Estimates from a network trained on simulations for known or invented materials:

[ML-r²SCAN] KO₁₂P₄Tb (P1): effective mass of holes = 13.6 m_0